We note that Co$_3$Ti$_2$ has an ML-estimated shear modulus μ of 51 GPa.
RT ML-estimated modulus of rigidity of Ba$_2$GaNi$_9$: 42.0 GPa